Estimated by a model fitted to DFT

{"compound": "La2O3", "space_group": "P-3m1", "system": "interstitial vanadium diffusion, hexagonal, 1+ charge state", "method": "surrogate r2SCAN meta-GGA", "migration barrier [eV]": 1.35}
{"compound": "CuAu-I ordered InGaAs2", "space_group": "P-4m2", "system": "Ba occupying one Ga site and an empty Ga lattice site on neighbouring sites, an ordered alloy", "method": "ML-predicted HSE06", "binding energy of the pair in charge state -2 [eV]": 0.97}
{"compound": "bixbyite In2O3", "space_group": "Ia-3", "system": "complex of a K atom occupying an In site and a vacant In site", "method": "ML-predicted HSE06", "remark": "shallow levels aren't counted", "0/-1 charge-state transition energy above the VBM [eV]": 1.45}
{"compound": "SiC", "space_group": "F-43m", "system": "vacancy-mediated lanthanum diffusion, 3C, on Si's site, paired with a vacancy of Si, charge +1", "method": "ML-predicted r2SCAN", "hopping barrier for long-range diffusion [eV]": 6.47}
{"compound": "MgO", "space_group": "Fm-3m", "system": "interstitial Cl and the Be_i defect side by side", "method": "ML-estimated HSE06", "remark": "shallow levels aren't counted", "ε(+2/+1) − E_V [eV]": 3.13}
{"compound": "wurtzite GaN", "space_group": "P63mc", "system": "complex of scandium substituting for gallium and a nitrogen interstitial", "method": "estimated HSE06", "binding energy, neutral complex from neutral partners [eV]": 0.52}
{"compound": "rutile SnO2", "system": "In substituting for Sn beside Hf in place of one Sn atom", "method": "estimated HSE06", "remark": "shallow levels aren't counted", "0/-1 ionization level above the VBM [eV]": 0.75}
{"compound": "cubic diamond (C)", "system": "substitutional vanadium next to substitutional Cr", "method": "ML-predicted hybrid DFT (HSE06)", "binding energy of the complex ((Cr_C-vanadium_C)•• from Cr_C• + vanadium_C•, energy released on pairing) [eV]": 0.59}
{"compound": "2H-WSe2", "system": "Cl_Se-Ti_W complex", "method": "ML-predicted HSE06", "remark": "shallow levels aren't counted", "0/-1 ionization level above the VBM [eV]": 0.25}
{"compound": "garnet Y3Al5O12", "system": "+2 state of Hf_i", "method": "ML-estimated r2SCAN", "kinetic barrier to long-range diffusion [eV]": 1.51}
{"compound": "AlAs", "system": "S(As) diffusing via V(As) in charge state 0, zinc-blende", "method": "estimated HSE06", "long-range migration barrier [eV]": 2.54}
{"compound": "m-ZrO2", "system": "one Hf atom in place of a host Zr atom in the first coordination shell of a single Ba atom replacing Zr", "method": "ML-HSE06", "energy gain upon Ba_Zr(-2) + Hf_Zr(0) → Ba_Zr–Hf_Zr(-2) [eV]": 0.03}
{"compound": "polar orthorhombic HfO2", "system": "Ba on Hf's site next to a vacancy of Hf", "method": "estimated HSE06", "remark": "shallow levels aren't counted", "ε(0/-2) − E_V [eV]": 1.69}
{"compound": "alpha-quartz SiO2", "space_group": "P3221", "system": "B on the Si site next to a Sr atom occupying a Si site", "method": "estimated HSE06", "binding energy (attraction positive) for B_Si(-1) + Sr_Si(-1) → B_Si–Sr_Si(-2) [eV]": 0.68}
{"compound": "cubic CaF2", "system": "Ge atom occupying a Ca site paired with a Ni interstitial", "method": "ML-predicted HSE06", "remark": "shallow levels aren't counted", "+3/+2 charge-state transition energy above the VBM [eV]": 3.76}
{"compound": "α-Al2O3", "system": "interstitial O and Co at an interstitial site side by side", "method": "estimated HSE06", "association energy for Co_i(+2) + O_i(0) → Co_i–O_i(+2) [eV]": 0.44}